Machine-learning estimates for possibly hypothetical materials (not simulated directly)

| Formula | Theory | Remark | Electron barrier [eV] |
|---|---|---|---|
| cubic Al (100)/orthorhombic Sc₂Se₃ (001) contact | ML-r2SCAN+rVV10 with HSE06 band edges | this method failed a lab check | 0.22 |
| orthorhombic ZrSi (010)/cubic GaSb (100) contact | ML-r2SCAN+rVV10 with HSE06 band edges | this method failed a lab check | 0.64 |
| cubic YSb (100)/SnSe (010) (Cmcm) contact | ML-r2SCAN+rVV10 with HSE06 band edges | this method failed a lab check | 0.18 |
| monoclinic TaAs₂ (10-1)/tetragonal CuAlS₂ (101) contact | ML-r2SCAN+rVV10 with HSE06 band edges | this method failed a lab check | 1.97 |
| orthorhombic ZrSi₂ (010)/cubic CdO (100) contact, fit 2 | ML-r2SCAN+rVV10 with HSE06 band edges | this method failed a lab check | -1.06 |
| cubic ScS (100)/tetragonal InGaSb₂ (001) [zincblende (100)] contact | ML-r2SCAN+rVV10 with HSE06 band edges | this method failed a lab check | -0.01 |
| tetragonal IrO₂ (110)/cubic ZnGa₂O₄ (111) contact | ML-r2SCAN+rVV10 with HSE06 band edges | this method failed a lab check | 2.51 |
| cubic TiRe (110)/SiO₂ (101) (P4₁2₁2) contact | ML-r2SCAN+rVV10 with HSE06 band edges | this method failed a lab check | 2.75 |
| R-3m Ti5Al2C3(0001) on F-43m InP(111)A, fit 2 | ML-r2SCAN+rVV10 with HSE06 band edges | this method failed a lab check | 0.47 |
| hexagonal Hf (0001)/cubic ThO₂ (111) contact | ML-r2SCAN+rVV10 with HSE06 band edges | this method failed a lab check | 1.43 |
| Pnma Co2Si(001) on C2/c Bi2Se3O10(11-1) | ML-r2SCAN+rVV10 with HSE06 band edges | this method failed a lab check | 1.61 |
| cubic LaSb (100)/trigonal CaMg₂Bi₂ (0001) contact | ML-r2SCAN+rVV10 with HSE06 band edges | this method failed a lab check | 0.98 |
| tetragonal HfSiS (001)/rhombohedral InSe (0001) contact | ML-r2SCAN+rVV10 with HSE06 band edges | this method failed a lab check | 0.16 |
| cubic Ni (100)/orthorhombic As₂O₅ (101) contact | ML-r2SCAN+rVV10 with HSE06 band edges | this method failed a lab check | 0.44 |
| cubic PrH₂ (111)/Hg₃W₂O₉ (001) (P2₁/m) contact | ML-r2SCAN+rVV10 with HSE06 band edges | this method failed a lab check; 4f levels left out | 0.52 |
| cubic TaN (100)/cubic BP (110) contact | ML-r2SCAN+rVV10 with HSE06 band edges | this method failed a lab check | 1.55 |
| tetragonal In (110)/orthorhombic CoAsS (010) contact | ML-r2SCAN+rVV10 with HSE06 band edges | this method failed a lab check | 0.81 |
| cubic TaC (100)/cubic MgAl₂O₄ (111) contact, fit 2 | ML-r2SCAN+rVV10 with HSE06 band edges | this method failed a lab check | 3.16 |
| Fm-3m Au(111) on Ibam Ba2ZnAs2(010) | ML-r2SCAN+rVV10 with HSE06 band edges | this method failed a lab check | 0.60 |
| hexagonal WC (11-20)/cubic Si (100) contact, fit 3 | ML-r2SCAN+rVV10 with HSE06 band edges | this method failed a lab check | 0.56 |
| Pm-3m LaPd3(111) on P212121 ZnO2H2(010) | ML-r2SCAN+rVV10 with HSE06 band edges | this method failed a lab check | 0.84 |
| cubic Ag (110)/tetragonal TlInSe₂ (100) contact | ML-r2SCAN+rVV10 with HSE06 band edges | this method failed a lab check | -0.05 |
| orthorhombic YSi (111)/orthorhombic Cs₂P₃ (111) contact | ML-r2SCAN+rVV10 with HSE06 band edges | this method failed a lab check | 0.58 |
| cubic LaMg (100)/tetragonal ZnF₂ (100) contact, fit 3 | ML-r2SCAN+rVV10 with HSE06 band edges | this method failed a lab check | 0.48 |
| TiSi₂ (001) (Fddd)/rhombohedral RbLuSe₂ (0001) contact, fit 2 | ML-r2SCAN+rVV10 with HSE06 band edges | this method failed a lab check | 2.67 |
| cubic Al (111)/rhombohedral RbIO₃ (11-20) contact | ML-r2SCAN+rVV10 with HSE06 band edges | this method failed a lab check | 1.10 |
| orthorhombic Nb₂B₃ (010)/tetragonal Ba₂ZnN₂ (110) contact, fit 4 | ML-r2SCAN+rVV10 with HSE06 band edges | this method failed a lab check | -0.11 |
| Fm-3m Pb(100) on Fdd2 PdF4(110) | ML-r2SCAN+rVV10 with HSE06 band edges | this method failed a lab check | 0.76 |
| tetragonal TaO₂ (100)/rhombohedral LaAlO₃ (0001) contact, fit 3 | ML-r2SCAN+rVV10 with HSE06 band edges | this method failed a lab check | 0.90 |
| Pm-3m HfRu(110) on I222 Ag2BaSnS4(010) | ML-r2SCAN+rVV10 with HSE06 band edges | this method failed a lab check | 0.84 |
| tetragonal TiAl₃ (101)/rhombohedral NaScO₂ (0001) contact | ML-r2SCAN+rVV10 with HSE06 band edges | this method failed a lab check | 4.05 |
| Fm-3m Pt(111) on F-43m BeS(110) | ML-r2SCAN+rVV10 with HSE06 band edges | this method failed a lab check | 1.91 |